However they are worded, all statements below give machine-learned estimates of the named method's results, not calculations or measurements. Some random noise has been added.

Turning to an interstitial ruthenium atom added to a vacant site bordered by four Si in substitutional positions in Ge, the ML-HSE06 attachment energy (one extra neutral interstitial joining a neutral cluster, positive if bound) amounts to 4.9 eV.
For reference, the ML-HSE06 binding energy of the complex (neutral defects, energy released on pairing) for C on B's site next to Se on As's site in cubic BAs (F-43m) is 0.78 eV.
This section concerns a single titanium interstitial in the interfacial region of LaB$_{6}$ (relaxed from COD 2104747)/Si(001) (remark: an idealized interface), whose segregation energy (dopant energy at the best interface site minus that inside the semiconductor) in ML-r2SCAN is -1.4 eV.
At the ML-r2SCAN level, the best-site segregation energy (interface minus semiconductor interior) for lithium at an interstitial site at the buried interface of Cu$_{2}$As-covered Si(001) (remark: an idealized interface) is -0.5 eV.
Method: ML-HSE06; property: defect-pair binding energy; structure: bismuth on the Mo sublattice in the first coordination shell of an adsorbed chromium atom in ML MoSe$_{2}$ (remark: all defects neutral); value: about 2.6 eV.
The predicted binding energy (positive if they attract) (between neutral defects) for a V_Si-Hf_Si pair in zinc-blende SiGe (an ordered alloy), using ML-HSE06, is 2.7 eV.
As for an interface between Cd (hcp) and Si(111) containing the carbon interstitial (remark: an idealized interface), the bulk-to-interface segregation energy with ML-r2SCAN comes out at -1.0 eV.
Modelling zinc occupying one Si site at the interface between Cr$_{3}$Si (A15) and Si(001) (remark: an idealized interface) with ML-r2SCAN, one finds that the segregation energy (best interface site versus semiconductor bulk, negative values favour pile-up) is -2.1 eV.
ML-r2SCAN | Ir$_{2}$Si (Co2Si type) on SiGe(110) with one bismuth atom in place of a host Si atom at the interface (remark: an idealized interface) | dopant segregation energy (positive if the dopant prefers the semiconductor interior to every interface site) | -1.3 eV
Modelling an interface holding 1.2e15 sulfur atoms per square centimetre between Ce(111) and delafossite-type PtCoO$_{2}$(11$\bar{2}$0) (remark: not checked against measurements) with ML-r2SCAN, one finds that the relaxed film-substrate work of separation is 2.75 J/m2.
The ML-HSE06 data give the binding energy (positive if they attract) (between neutral defects) for interstitial Li next to interstitial Ti in diamond-cubic Ge (Fd-3m) as about 0.7 eV.
In this work, the interfacial dopant segregation energy for a single titanium interstitial in the interfacial region of Ru/Si(111) (remark: an idealized interface) at the ML-r2SCAN level is -2.74 eV.
Checked the ML-HSE06 binding energy (positive means attraction) for neutral defects for Li on B's site next to Na on B's site in cubic BAs (F-43m) and got about 1.39 eV.
Our ML-r2SCAN estimate of the interfacial segregation energy (energy at the preferred interface site, taking the semiconductor interior as zero) for substitutional tellurium on the Si site placed at the HfSi-on-SiGe(001) interface (remark: an idealized interface) is -2.49 eV.
